Neural-network predictions for real and hypothetical materials (not first-principles results).

When a CuPd(110)/PbO(001) stack is calculated with ML-r2SCAN+rVV10 with HSE06 band edges, the electron barrier is 0.82 eV.